Machine-learning estimates, not calculations

GeO2, interstitial Mo carrying total charge +3, rutile
functional: surrogate r2SCAN
migration barrier: 2.2 eV

monoclinic ZrO2 (P21/c), substitutional Ca on the Zr site and one In atom in place of a host Zr atom on neighbouring sites
functional: surrogate HSE06
binding energy (positive if they attract) (Fermi level at the conduction band's bottom): -0.27 eV

β-Si3N4, first-neighbour pair formed by Mg substituting for Si and Nb substituting for Si
functional: surrogate HSE06
remark: shallow levels aren't counted
-2/-3 level, VBM-referenced: 5.32 eV

silicon, interstitial H with an extra Cu atom between lattice sites as its nearest neighbour
functional: ML-estimated HSE06
binding energy when E_F lies at the conduction band's bottom: 1.18 eV